Surrogate-model predictions

Formula, Method, Remark, Work of separation [J/m2]
titanium digermanide (111) [Fddd] with a niobium nitride (10-11) [P-6m2] overlayer, surrogate r2SCAN+rVV10, -, 3
nickel carbide (01-12) [R-3c] with a PtCoO2 (0001) [R-3m] overlayer, surrogate r2SCAN+rVV10, -, 5.3
strontium pyroniobate (010) [Cmc21] with a cobalt aluminate (100) [Fd-3m] overlayer, surrogate r2SCAN+rVV10, -, 1
RbLaSe2 (10-14) [R-3m] with a lithium antimonide (110) [Fm-3m] overlayer, surrogate r2SCAN+rVV10, -, 0.7
palladium (111) [Fm-3m] with a molybdenum dioxide (010) [P21/c] overlayer, surrogate r2SCAN+rVV10, -, 1.7
cadmium diphosphide (100) [Pna21] with a copper niobium selenide (110) [P-43m] overlayer, surrogate r2SCAN+rVV10, -, 0.8
iron trigallide (001) [P42/mnm] with a copper (100) [Fm-3m] overlayer, surrogate r2SCAN+rVV10, this method failed a lab check: work of separation, 2.7
zinc selenide (110) [F-43m] with a sodium hydride (100) [Fm-3m] overlayer, surrogate r2SCAN+rVV10, -, 0.4